Estimates for ideal, clean interfaces

surrogate r2SCAN+rVV10 run on fcc Ac (110) grown on cubic GaP (110) (remark: this method failed a lab check: work of separation) finished: separation work = 1.98 J m-2
surrogate r2SCAN+rVV10 run on hexagonal NbSi2 (10-11) grown on cubic YB12 (100) finished: separation work = 3.33 J m-2
surrogate r2SCAN+rVV10 run on R-3m CdCl2(0001) on R-3c InF3(0001) finished: separation work = 0.1 J m-2
surrogate r2SCAN+rVV10 run on bcc Na (110) grown on rutile IrO2 (110) finished: separation work = 2.48 J m-2
surrogate r2SCAN+rVV10 run on Pm-3m LaCd(110) on P4/nmm LaOF(100) (remark: this method failed a lab check: work of separation) finished: separation work = 1.59 J m-2
surrogate r2SCAN+rVV10 run on η′-Cu6Sn5 (001) grown on fcc Pb (100) finished: separation work = 1.34 J m-2
surrogate r2SCAN+rVV10 run on η′-Cu6Sn5 (100) grown on cubic KTaO3 (110) (remark: this method failed a lab check: work of separation) finished: separation work = 0.81 J m-2
surrogate r2SCAN+rVV10 run on Pnma BaCu2S2(100) on P63mc CdBr2(0001) [4H polytype] finished: separation work = 0.47 J m-2